Estimates, from a fitted model

For each compound: ML-estimated static dielectric constant; ML-estimated high-frequency dielectric constant; ML-estimated bulk modulus [GPa]
Eu0.8Sn0.2O = 24.2 7.1 90
Ca<sub>4</sub>ErLa<sub>3</sub>O<sub>10</sub> = 23.9 3.9 110
MnCr<sub>2</sub>CoO<sub>6</sub> = 13.6 5.8 170
SrZnW2S8 = 10.0 5.7 34
Na12CuTl2Se2O14 = 8.6 3.0 51
KLaO<sub>3</sub> = 14.3 3.4 64
Ca2NiGe2O7 = 13.1 3.1 100
tetragonal AgBiSWO<sub>8</sub> (I4<sub>1</sub>/a, tetragonal) = 24.9 4.5 79
Ce<sub>0.07</sub>Y<sub>0.93</sub>O<sub>1.75</sub> = 14.2 3.8 150
TbZrTaS<sub>6</sub> = 29.3 9 50
tetragonal Gd<sub>2</sub>O<sub>5</sub>Pd<sub>2</sub> (P4<sub>2</sub>/m, tetragonal) = 16.0 6.3 150
K<sub>1.25</sub>Cs<sub>0.75</sub>Si<sub>4</sub>O<sub>9</sub> = 6.6 2.5 67
RbS(BO<sub>2</sub>)<sub>3</sub> = 5.00 2.5 33
Pr2Ta2FeCo2O12 = 26.1 5.0 160
Ni<sub>3</sub>CuIrO<sub>6</sub> = 11.5 7.3 180
La<sub>1.2</sub>Y<sub>2.8</sub>Ni<sub>3</sub>O<sub>8</sub> = 22.2 5.5 140